Machine-learning estimates, not calculations

Calculations on a hexagonal lanthanum fluoride selenide (10$\bar{1}$0)/cubic sodium chloride (100) stack with ML-estimated r2SCAN+rVV10 yield a work of separation of 0.21 J/m².
With ML-estimated r2SCAN+rVV10, we obtain for a tetragonal CuAu (001)/half-Heusler niobium iron antimonide (100) stack (remark: this method failed a lab check: work of separation) a work of separation of 2.93 J/m².